formula	symmetry	functional	mean linear thermal expansion coefficient at 300 K from r2SCAN [10⁻⁶/K]
orthorhombic La12Al2ZnPt3	Cmmm	ML-r²SCAN, quasi-harmonic to first order	11.1